Estimates, from a fitted model

Columns: ML-estimated forbidden gap [eV]; ML-estimated formation enthalpy [eV atom⁻¹]; ML-estimated melting temperature [K]; ML-estimated incompressibility [GPa]; ML-estimated volume per atom [Å³]
Sr3Sb1.21P0.79: 1.3 -1.17 1666 37.1 34
TiCo0.86Ni0.14O3: 2.2 -2.49 1761 182 10.3
calcium lanthanum iridium oxide Ca₂LaIrO₆: 0.49 -2.62 1887 135 13.3
GeS0.2Se0.8: 1.2 -0.29 863 37.4 22
Hf₀.₁₅Zr₀.₈₅TeO₅: 3.8 -2.25 1646 139 12.4
In₄GeSe₇: 1.7 -0.56 1094 32.6 27
BiK₄SbBr₁₂: 2.3 -1.26 771 14.1 35
lithium lead sulfide Li₄PbS₃: 2.4 -1.19 1252 37.9 18.4
YbAuO3: 2.6 -1.93 1684 125 13.2
ZnS₃O₂F₃: 4.4 -1.51 494 17.6 16.5
ZnIn₂S₃.₈O₀.₂: 2.7 -0.84 1347 64 22
Sr2YNbTe6 [P21/c]: 0.50 -1.29 1428 40.7 32
lead chloride iodide: 3.1 -0.92 685 24.9 31
potassium gallium silver selenide K₂Ga₃AgSe₆: 1.9 -0.91 1040 27.7 27
nickel erbium bismuth oxide NiEr₀.₂Bi₀.₈O₃: 1.3 -1.47 1462 135 11.7
CsTe₂O₄F₅ [Cmcm]: 4.1 -1.79 691 22.2 17.0